ML-r²SCAN predicts that monoclinic Sc₆AgIn₃ (space group No. 11) (remark: probably metallic, and in good metals electrons carry most of the heat) has a minimum lattice thermal conductivity κ_min of 0.672 W/m-K.
ML-r²SCAN gives hexagonal ScCu₂ (space group No. 191) (remark: probably metallic, and in good metals electrons carry most of the heat) a minimum lattice thermal conductivity κ_min of 0.87 W/m-K.
ML-r2SCAN+rVV10 gives tetragonal HgInGaTe₄ (space group No. 82) a minimum lattice thermal conductivity κ_min of 0.329 W/m-K.
ML-r2SCAN+rVV10 predicts that orthorhombic Sn₂Se₃ (space group No. 62) has a minimum lattice thermal conductivity κ_min of 0.381 W/m-K.
ML-r²SCAN gives hexagonal Tl₃NbO₄ (space group No. 173) a minimum lattice thermal conductivity κ_min of 0.299 W/m-K.
ML-r2SCAN+U gives monoclinic Ni₂PtBr₈ (space group No. 12) a minimum lattice thermal conductivity κ_min of 0.318 W/m-K.
ML-r²SCAN gives hexagonal BaZn₂ (space group No. 194) (remark: probably metallic, and in good metals electrons carry most of the heat) a minimum lattice thermal conductivity κ_min of 0.383 W/m-K.
ML-r2SCAN+U gives monoclinic Mg₁₄Zn₇CuPd₇O₂₉ (space group No. 4) a minimum lattice thermal conductivity κ_min of 1.62 W/m-K.
ML-r²SCAN gives NaCaVRuO6 (space group C2/m) a minimum lattice thermal conductivity κ_min of 1.49 W/m-K.
ML-r²SCAN gives tetragonal Sc₄HfCo₅ (space group No. 123) (remark: probably metallic, and in good metals electrons carry most of the heat) a minimum lattice thermal conductivity κ_min of 1.05 W/m-K.
ML-r²SCAN predicts that trigonal BaCo₂Ga₂ (space group No. 156) (remark: probably metallic, and in good metals electrons carry most of the heat) has a minimum lattice thermal conductivity κ_min of 0.581 W/m-K.
ML-r²SCAN gives hexagonal TiCo₃B₂ (space group No. 191) (remark: probably metallic, and in good metals electrons carry most of the heat) a minimum lattice thermal conductivity κ_min of 2.21 W/m-K.
ML-r²SCAN gives orthorhombic CaCo₂SiC (space group No. 63) (remark: probably metallic, and in good metals electrons carry most of the heat) a minimum lattice thermal conductivity κ_min of 1.57 W/m-K.
ML-r²SCAN predicts that ScAl3Sn3 (space group P63/mmc) has a minimum lattice thermal conductivity κ_min of 0.594 W/m-K.
ML-r²SCAN predicts that tetragonal CrNiIr₂ (space group No. 123) (remark: probably metallic, and in good metals electrons carry most of the heat) has a minimum lattice thermal conductivity κ_min of 1.18 W/m-K.
ML-r²SCAN predicts that monoclinic Pd₃Te₄S₂ (space group No. 12) (remark: probably metallic, and in good metals electrons carry most of the heat) has a minimum lattice thermal conductivity κ_min of 0.450 W/m-K.
ML-r²SCAN predicts that tetragonal Hf₃ZrV₁₂W₉ (space group No. 139) (remark: probably metallic, and in good metals electrons carry most of the heat) has a minimum lattice thermal conductivity κ_min of 0.792 W/m-K.
ML-r²SCAN predicts that rhombohedral Ca₃MgZn₈ (space group No. 160) (remark: probably metallic, and in good metals electrons carry most of the heat) has a minimum lattice thermal conductivity κ_min of 0.732 W/m-K.
ML-r²SCAN gives tetragonal Mg₆PtIn (space group No. 123) (remark: probably metallic, and in good metals electrons carry most of the heat) a minimum lattice thermal conductivity κ_min of 0.695 W/m-K.
ML-r²SCAN predicts that orthorhombic Cu₉AuS₆Cl₂ (space group No. 72) has a minimum lattice thermal conductivity κ_min of 0.635 W/m-K.
ML-r²SCAN predicts that hexagonal SrPdP (space group No. 194) (remark: probably metallic, and in good metals electrons carry most of the heat) has a minimum lattice thermal conductivity κ_min of 0.705 W/m-K.
ML-r²SCAN gives tetragonal Hf₂Th₂Ir₂ZnAl (space group No. 115) (remark: probably metallic, and in good metals electrons carry most of the heat) a minimum lattice thermal conductivity κ_min of 0.533 W/m-K.
ML-r²SCAN predicts that Ba4Ga2Al (space group R-3m) (remark: probably metallic, and in good metals electrons carry most of the heat) has a minimum lattice thermal conductivity κ_min of 0.296 W/m-K.
ML-r²SCAN predicts that monoclinic Nb₂Al₅Fe₅Rh₈ (space group No. 6) (remark: probably metallic, and in good metals electrons carry most of the heat) has a minimum lattice thermal conductivity κ_min of 1.23 W/m-K.